Estimates from a network trained on simulations for possibly hypothetical materials

Ti4C3N (R-3m, no. 166); ML-DFT-r2SCAN; resistivity at 300 K 14.4 μΩ cm
P63/mmc Ru(10-10) on Cmce BaB2Se6(001); ML-r2SCAN+rVV10 with HSE06 band edges (remark: this method failed a lab check); electron barrier 1.46 eV
a-(La2O3)0.437(Al2O3)0.244(SiO2)0.319; an ML model of a learned potential; density 4.80 g/cm³
CoNi4Pd3 (I4/mmm); ML-DFT-r2SCAN; plasma frequency 6.02 eV